ML-HSE06 with spin–orbit coupling predicts that the GaAsSb (Sb fraction 0.5625)–ZnSTe (Te fraction 0.5) heterointerface on a (110) Ge substrate (remark: this method failed a lab check) has a hole barrier from the first layer into the second of 1.2 eV.